We used a machine-learned model to estimate what the named method would give for every value below; these are not calculations or measurements. Some random noise has been added.

Applied to Ni at an interstitial site at the interface that Si(001) forms with Os (hcp) (remark: an idealized interface), ML-DFT (r2SCAN) gives the bulk-to-interface segregation energy as -1.5 eV.
According to ML-hybrid DFT (HSE06), the complex binding energy for neutral pair from neutral constituents (energy released on pairing) for the Ta_Si-Liᵢ complex in disilicon dinitride oxide (Cmc2₁) equals 1.0 eV.
When a substitutional Pd dopant next to a Fe interstitial in Ge is treated with ML-hybrid DFT (HSE06), the binding energy (positive if they attract) (between neutral defects) is 1.5 eV.
With ML-hybrid DFT (HSE06), the pair binding energy (neutral pair from neutral constituents, positive if bound) for Ag on the Ge site neighboring W on the Ge site in zinc-blende SiGe (ordered arrangement of the alloy atoms) is 0.15 eV.
With exchange and correlation described by ML-DFT (r2SCAN), the segregation energy (dopant energy at the best interface site minus that inside the semiconductor) for Sb on the Si sublattice in the interfacial region of ErS (relaxed from COD 1527342)/Si(111) (remark: an idealized interface) is -1.32 eV.
With the ML-DFT (r2SCAN) functional, the interface segregation energy (referenced to the dopant inside the semiconductor, negative if the best interface site attracts it) for a substitutional Sb atom sitting between the Ni₂B film and the Si(111) surface (remark: an idealized interface) works out to about -0.42 eV.
Method: ML-DFT (r2SCAN); property: interfacial dopant segregation energy; structure: one O atom in an interstitial position at the junction of ZrGe₂ and Ge(111) (remark: an idealized interface); value: -3.6 eV.
For a system consisting of Sb(0001) on NiSi(111) with 7.0 atoms of Cl per square nanometre where the two meet (remark: this method has passed no lab check, and failed one on pairs that react), the ML-r2SCAN+rVV10 separation energy per unit area (after relaxation, impurity kept on the side that minimizes the energy) is 0.26 J m⁻².
The ML-DFT (r2SCAN) data give the interfacial segregation energy for an extra Mn atom between lattice sites at an interface site in the Mo₃Ge (A15)/SiGe(110) stack (remark: an idealized interface) as -2.33 eV.
As for the complex formed by an interstitial H atom and O-site F in theta-aluminium oxide, the binding energy (positive if they attract) (between neutral defects) with ML-hybrid DFT (HSE06) comes out at -0.1 eV.
The entry for Bi on Ge's site next to interstitial Ru in zinc-blende SiGe (F-43m, an ordered alloy) records the ML-hybrid DFT (HSE06) binding energy of the complex (positive means attraction) for neutral pair from neutral constituents as about -0.10 eV.
For NiSi(111) covered first with 12.3 Cl atoms per square nanometre and then with Bi(0001) (remark: this method has passed no lab check, and failed one on pairs that react), we find the ML-r2SCAN+rVV10 work of adhesion (energy per area to part the interface into relaxed surfaces, leaving the impurity where the energy is lower) to be 1.10 J m⁻².
For Cr(110) on Ta₂C(0001) with F at 2/3 monolayer coverage where the two meet (remark: this method has passed no lab check, and failed one on pairs that react), the relaxed work of separation (impurity left on the energetically preferred surface) at the ML-r2SCAN+rVV10 level of theory is 1.28 J m⁻².
Q: What is the ML-DFT (r2SCAN) segregation energy per atom (most stable interface position minus a position inside the semiconductor) for P substituting for Si at the Si(001) face beneath a layer of HfB₂ (AlB2 type) (remark: an idealized interface)? A: -1.3 eV.
Going by ML-hybrid DFT (HSE06), the binding energy (positive if they attract) (between neutral defects) for a Pd interstitial next to a C-on-As substitution in zinc-blende BAs should be 2.7 eV.
For the interface segregation energy of Te on the Si sublattice located at the Si(001)/amorphous Ta₀.₉Nb₀.₁O₂.₅ boundary (remark: an idealized interface; a learned potential made the glass), ML-DFT (r2SCAN) yields about -1.2 eV.
As for a selenium dopant on a germanium site neighboring an interstitial chromium atom in zinc blende SiGe (ordered alloy), the E_b (energy released on pairing) for neutral pair from neutral constituents with ML-hybrid DFT (HSE06) comes out at 0.8 eV.
